| crystal | symmetry | functional | surface energy [J/m²] |
|---|---|---|---|
| tetragonal PrNb$_{2}$Si$_{2}$Te(001) | P4/mmm, #123 | ML-r2SCAN meta-GGA | 0.27 |
| cubic ScMgSb(100) | F$\bar{4}$3m, #216 | ML-r2SCAN meta-GGA | 0.57 |
| cubic W$_{3}$Ge(310) | Pm$\bar{3}$n, #223 | ML-r2SCAN meta-GGA | 2.63 |
| trigonal Sc$_{2}$MnAl$_{10}$Fe(0001) | P312, #149 | ML-r2SCAN meta-GGA | 1.41 |